Estimates, from a fitted model

# ML-estimated modulus of rigidity [GPa]; ML-estimated highest optical phonon frequency [meV]
Fe1 Sc3 Si4 | 77 51.4
orthorhombic Ba2 H2 Se5 Si1 (Imm2) | 12.7 190
Cu2Sn0.04Ge0.96Se3 | 24.1 34.2
Ta6GeB4 | 182 79.0
Ir6 Ni1 Y3 | 80 31.0
B2 Fe2 Pt1 | 91 87.1
Ga1 Nb1 O8 Sr4 | 61 92.6
Cr2 Ge1 Se4 | 31.4 36.2